Estimates for ideal, clean interfaces

| Crystal | Method | Remark | Work of separation W_sep [J/m2] |
|---|---|---|---|
| Fd-3m TiW(111) [bcc (111)]/P-3m1 CaMg2Sb2(0001) stack | surrogate r2SCAN+rVV10 | this method failed a lab check: work of separation | 2.55 |
| F-43m TiNiSn(110)/P2_1/c As2Se3(010) stack | surrogate r2SCAN+rVV10 | - | 1.58 |
| P6_3/mmc LiNbO2(0001)/R-3c CaCO3(10-11) stack | surrogate r2SCAN+rVV10 | - | 1.05 |
| Fddd TiGe2(001) on P6/mmm AlB2(0001) | surrogate r2SCAN+rVV10 | - | 2.94 |
| Pmn2_1 Cu2HgSiS4(010)/P-3m1 CaMg2As2(0001) stack | surrogate r2SCAN+rVV10 | - | 0.56 |
| V-terminated V3Si(111) covered by Ag(111) | surrogate r2SCAN+rVV10 | this method has passed no lab check, and failed one on pairs that react | 2.55 |
| Fd-3m Ge(111)/F-43m GaAs(111)B stack | surrogate r2SCAN+rVV10 | - | 1.6 |
| Pm-3m SmRh(111)/Pm-3m AuZn(111) stack | surrogate r2SCAN+rVV10 | - | 3.01 |
| Pm-3m Pd3Sn(111)/P4/mmm TiAl(110) stack | surrogate r2SCAN+rVV10 | - | 3.23 |
| SrMoO3(110) covered by Zr(0001) | surrogate r2SCAN+rVV10 | this method has passed no lab check, and failed one on pairs that react | 3.29 |
| I4/mmm WSi2(001)/Fm-3m La(111) stack | surrogate r2SCAN+rVV10 | - | 3.49 |
| Pm-3m TiRu(111) on Pm-3m TiRe(111) | surrogate r2SCAN+rVV10 | - | 7.18 |
| Pm-3m BaMoO3(100)/Fm-3m TiN(100) stack | surrogate r2SCAN+rVV10 | - | 1.89 |
| Pnma CaTiO3(010)/Pnnm FeP2(101) stack | surrogate r2SCAN+rVV10 | - | 1.84 |
| I4/mcm Fe2B(001) on Pca21 ZrO2(110) | surrogate r2SCAN+rVV10 | this method failed a lab check: work of separation | 1.96 |
| P-6m2 TaN(10-10)/P6_3/mmc Cr2AlC(0001) stack | surrogate r2SCAN+rVV10 | - | 3.79 |
| P63/mmc Tl(0001) on I4/mmm Ca4As2O(001) | surrogate r2SCAN+rVV10 | this method failed a lab check: work of separation | 0.7 |
| Fm-3m Rh2P(100)/Pnma Ni2Si(100) stack | surrogate r2SCAN+rVV10 | - | 4.43 |
| SrF2(110) covered by Ba(110) | surrogate r2SCAN+rVV10 | this method failed a lab check: a work of adhesion's change between two substrates | 0.46 |
| YB6(111) covered by Sr(001) | surrogate r2SCAN+rVV10 | this method has passed no lab check, and failed one on pairs that react | 1.25 |
| Pm-3m NdZn(100)/Fd-3m LaNi2(111) stack | surrogate r2SCAN+rVV10 | - | 2.38 |
| C2/c Pd5B2(100)/P2_1/m ZrSe3(001) stack | surrogate r2SCAN+rVV10 | this method failed a lab check: work of separation | 1.26 |
| I4_1md NbP(001)/Pna2_1 ZnSiN2(010) stack | surrogate r2SCAN+rVV10 | this method failed a lab check: work of separation | 3.21 |
| P-6m2 LiPd(0001) on Pm-3n Mo3Ge(100) | surrogate r2SCAN+rVV10 | - | 3.2 |